Neural-network predictions for known or invented materials.

We ran ML-r2SCAN on In₄Cu₂Se₇S (space group P-3m1) and found that its bulk elastic modulus is 56 GPa. We ran ML-PBEsol + spin-orbit coupling on ThPtGa (space group P-62m) and found that its electron-phonon resistivity at 300 K is 44 micro-ohm cm. We ran ML-r²SCAN+rVV10 on I41/amd TiO2(101) on I4122 CdAs2(110) (remark: this method failed a lab check) and found that its work per unit area to separate the interface into two free surfaces is 0.5 J/m2. We ran ML-r2SCAN on Sr₂Cu₄Al₅ (space group Fmmm) and found that its Drude plasma energy ħΩ_p is 3.9 eV. We ran ML-r2SCAN on the (110) surface of TaNbVW (space group F-43m) and found that its E_surf is 2.7 J/m2. We ran ML-r²SCAN+rVV10 with HSE06 band edges on Na(110) on BaO-ended BaSnO3(001) (cubic perovskite structure) and found that its Ec − EF at the interface is -0.6 eV. When Pr₃Na₃IrPt₂ (space group P-62m) is calculated with ML-r2SCAN, the Drude plasma energy ħΩ_p is 2.7 eV. We ran ML-r2SCAN on Ti₅CN₃ (space group P1) and found that its bulk elastic modulus is 237 GPa. When a (100)-oriented SrPdIn₅ surface (space group P4/mmm) is calculated with ML-r2SCAN, the E_surf is 0.7 J/m2. We ran ML-RPBE on a (110)-oriented SrHgSn surface (space group F-43m) and found that its ΔE_N (RPBE) is 0.9 eV. When a (100)-oriented Sc₂OsIr surface (space group Fm-3m) is calculated with ML-r2SCAN, the work function φ is 3.7 eV. When ordered Mg₀.₅Zn₀.₅Te (space group P-4m2) is calculated with ML-r²SCAN+rVV10, the bulk elastic modulus is 44 GPa.